Neural-network predictions for real and hypothetical materials:

According to ML-r2SCAN with HSE06's shift, melt-quenched amorphous Hf–Sb–Te–Se (8 at.% Hf, 3 at.% Sb, 80 at.% Te and 9 at.% Se) (remark: a learned potential made the glass; this method failed a lab check) has a predicted optical band gap (Tauc) of 0.63 eV.